## CaCuSn₂ (Cmcm)
ML-r²SCAN, from the Fermi surface results
direction-averaged plasma frequency: 4.71 eV

## LaPS (Pnma), Br_S
ML-HSE results
remark: further charges may be stable
trap level Et − Ev (+/0): 0.73 eV

## CdTiWO₆ (P3̄1c)
ML-r²SCAN results
formation enthalpy: -2.44 eV atom⁻¹

## amorphous tellurium silicon hafnium oxide (Te₀.₆₄Si₀.₃₂Hf₀.₀₄O₂)
ML-r²SCAN results
remark: a learned potential made the glass
DC dielectric constant: 13.7

## amorphous Hf68Ti27Al5 oxide
ML-r²SCAN results
remark: a learned potential made the glass
DC dielectric constant: 20.9

## a-Al-Y-O (cation ratio Al:Y = 97:3)
ML-r²SCAN+rVV10 results
remark: a learned potential made the glass
density (d): 3.25 g/cm3

## Al₀.₅Ga₀.₅As₀.₁₈₇₅Sb₀.₈₁₂₅–AlGaAs (68.75% Al) heterointerface on a (110) InAs substrate
ML-HSE06+SOC results
remark: this method failed a lab check
conduction-band edge of Al₀.₆₈₇₅Ga₀.₃₁₂₅As above that of Al₀.₅Ga₀.₅As₀.₁₈₇₅Sb₀.₈₁₂₅: -0.56 eV

## Sr2LuMo2FeO9 (P-3c1)
ML-r²SCAN+U results
formation enthalpy: -2.70 eV atom⁻¹

## La₂O₂S (P3̄m1), temperature: 300
ML-r²SCAN results
direction-averaged phonon thermal conductivity of the isotopically pure crystal at 300 K from the Boltzmann transport equation with r2SCAN: 10.9 W/(m K)

## a-SiYSrTiOx (Si:Y:Sr:Ti = 62:19:16:3)
an ML model of a learned potential results
mass per unit volume: 3.22 g/cm3

## NaRb2H3 (P-3m1)
ML-r²SCAN+rVV10 results
mh: 1.49 m_0

## I4/mmm Pt₂Si (112) deposited on R3̄m GaGeTe (0001)
ML-r²SCAN+rVV10 with HSE06 band edges results
remark: this method failed a lab check
electron barrier height: 0.42 eV

## Ca2Fe4Ge3Ni (P-4m2)
ML-r²SCAN results
estimated band gap: 0.00 eV

## Fe9Co4 (Pmc21)
ML-r²SCAN results
intrinsic resistivity at 300 K: 5.9 micro-ohm cm

## GaP4 (P-6m2)
ML-HSE results
estimated band gap: 0.00 eV

## In₂VO₄(SbO₄) (R3̄)
ML-HSE results
estimated band gap: 3.92 eV